CaF3Li is characterized by an ML-estimated C12 of 46.2 GPa.